Values estimated by a neural network for real and hypothetical materials

With ML-HSE06 + spin-orbit coupling, we obtain for Hg0.125Zn0.875Te/InAs0.875Sb0.125 on InP(001) (remark: this method failed a lab check) a conduction-band offset (InAs0.875Sb0.125 minus Hg0.125Zn0.875Te) of -1.37 eV.